Estimates, from a fitted model

Table. ML-estimated microhardness [GPa].
Ti1.2Ag1.8Au, 2.0
NaN(HO₂)₂, 0.39
Cd₀.₉₂Si₀.₀₈, 1.3
Zn₈Ge₅ (#217), 4.2
Lu0.99TaBi0.01O4, 5.4
LiTa₂C₂, 12
GeAs₃, 2.4
BaNdCuS3, 2.7
Ru₃Sn₂, 5.5
Nb₂SnSe₂S₄ (#12), 2.0
InNiAuPt, 2.7
YCl₁.₈₈Br₀.₀₂, 1.8
Ti0.3Hf0.7C, 28
CoIr₂, 2.7
LuCu₂Si₂, 5.4
TbVB4, 22
HoGaOs, 6.1
BaMnSi, 3.3
In2PtO4F2, 6.5
Ta₀.₁₅V₀.₈₅C, 32
OsC, 20
HfNbTaMoZrC₅, 24
Ti₃Ni, 5.7
ScVB₄, 24
CrCu5In2 (P63/mmc), 3.3
Nb6.35Co6.65, 12
Ir₀.₉₈₉Pt₀.₀₀₉Os₀.₀₁Sb₀.₉₉₃S₀.₉₉₃, 13
DyRh₃Si, 5.8
Tb0.15Sc2.85Si5 (P-62m), 7.1
Na₂.₉₇K₀.₀₃N, 1.4
CeCl₃O₉, 1.7
ZrCo3B0.89C0.11, 12